{"compound": "Y2SiSe", "space_group": "Cmc2_1", "method": "ML-DFT-r2SCAN", "absorptance averaged over the solar spectrum in the opaque limit [%]": 58}
{"compound": "Pb2InSe", "space_group": "Cmcm", "method": "ML-r2SCAN+rVV10", "elastic tensor component C66 [GPa]": 14}
{"compound": "TiB(101) on a Bi2O2Te(101) substrate", "method": "ML-r2SCAN+rVV10", "minimum distance across the interface d_min [Å]": 1.8}
{"compound": "Cd7MnFe6F34", "space_group": "P21/c", "method": "ML-r2SCAN+U", "m*_DOS,h [m₀]": 8}